Crystal, Space group, Case, Method, Remark, Result
Rb2PdCl2F4, "I4/mmm, #139", -, ML-r2SCAN meta-GGA, -, estimated band gap 1.70 eV
Pb2ScPaS6, "R3, #146", -, ML-r2SCAN+rVV10, -, estimated band gap 1.73 eV
Li4Bi3(301) slab, "I4/mmm, #139", -, ML-r2SCAN meta-GGA, -, work function 3.79 eV
TmNbO4, P2/c, "(001) surface, from the bulk band edges", ML-r2SCAN meta-GGA, 4f levels left out, ionization energy 7.87 eV
Y4NBr3Cl2(100) slab, "C2/m, #12", -, ML-r2SCAN+rVV10, -, surface energy 0.22 J/m²
V2MoO8, "Pmn21, #31", O interstitial (O_{i}), ML-HSE06 hybrid DFT, further charges may be stable, transition level above valence band (+1/0) 1.77 eV
Bi2OTe2, C2/m, at 300 K, ML-r2SCAN+rVV10, -, isotopically pure lattice thermal conductivity 1.85 W/(m K)
MnPt15Se16, "Fmm2, #42", -, ML-r2SCAN meta-GGA, -, hole mass 1.27 m_e
K3Zn(NO3)At4, "Pnma, #62", -, ML-HSE06 hybrid DFT, -, estimated band gap 3.33 eV
La2O3(110) (Ia-3)/CdS(100) (F-43m) heterojunction, -, -, ML-r2SCAN+rVV10 with HSE06 band edges, -, valence offset (film less substrate) -0.78 eV
Ba2Sr2LaFe5O13(010) slab, "Ima2, #46", -, ML-r2SCAN+U, -, surface energy 1.11 J/m²
CrRh3O6(411) slab, "Pbca, #61", -, ML-r2SCAN+U, -, surface energy 1.85 J/m²
Rb2Te5, "C2/m, #12", -, ML-r2SCAN+rVV10, -, hole mass 0.33 m_e
Sr2IrZn4Si3, P-4m2, (112) surface, ML-r2SCAN meta-GGA, -, work function 3.71 eV
amorphous Hf64As36 oxide, -, -, ML-r2SCAN meta-GGA, a learned potential made the glass, static dielectric constant 14.1
In0.125Al0.875As/Al0.75Ga0.25As on GaAs(110), -, -, ML-HSE06+SOC, this method failed a lab check, electron barrier from the first layer into the second 0.12 eV
nitrogen in molybdenum at 900 K, -, -, ML-r2SCAN meta-GGA, -, free energy of segregation to grain boundaries -2.07 eV
Y2Zr2GaSb, I4mm, -, ML-GGA-PBEsol, -, formation energy -0.65 eV per atom
Ba2CoIn2(20-1) slab, "C2/m, #12", -, ML-RPBE, -, adsorption energy of O by RPBE -1.26 eV
BiAg2SbS4(01-14) slab, "P3m1, #156", -, ML-r2SCAN+D4, -, surface energy 0.40 J/m²
Sr2CaTeO6, P-1, -, ML-r2SCAN meta-GGA, -, estimated band gap 4.19 eV
a-SiO2/a-HfO2 heterostructure with a ternary oxide interlayer of 75 cation% Cs and 25 cation% Sc, -, -, ML-r2SCAN meta-GGA, a learned potential made the glass; this method failed a lab check; the HfO2 is largely crystalline, threshold shift -1.746 V
Pb(001) on TiO2-ended SrTiO3(001) (cubic perovskite structure), -, -, ML-r2SCAN+rVV10, this method failed a lab check, work of separation 0.52 J/m²
Li3Mg5ZnInPt2, "P-3m1, #164", -, ML-r2SCAN meta-GGA, -, bulk modulus 63 GPa
amorphous (Al2O3)0.462(Y2O3)0.248(HfO2)0.291, -, -, ML-r2SCAN with HSE06's shift, a learned potential made the glass; this method failed a lab check, estimated Tauc gap 5.82 eV
Ba2InMoO6, "I4/mmm, #139", -, ML-r2SCAN+U, -, electron effective mass 2.75 electron masses
SrCu2Se2(411) slab, "I4/mmm, #139", -, ML-r2SCAN meta-GGA, -, surface energy 0.40 J/m²
NaGeP, "C2/m, #12", -, ML-r2SCAN+rVV10, -, bulk modulus 41.8 GPa
SbAsSeS2, P21/c, (010) surface, ML-r2SCAN+rVV10, -, surface energy 0.21 J/m²
Na4Ag2MnCl8, "C2/m, #12", Ag on the Mn site (Ag_{Mn}), ML-r2SCAN+rVV10 with HSE06 band edges, further charges may be stable, transition level above valence band (0/-1) 1.64 eV
RbPoO2(OH), "P-1, #2", vacancy on the Rb sublattice (V_{Rb}), ML-HSE06 hybrid DFT, further charges may be stable, transition level above valence band (0/-1) 0.77 eV
Pt5O6S4(110) slab, "I4/mmm, #139", -, ML-r2SCAN meta-GGA, -, surface energy 0.94 J/m²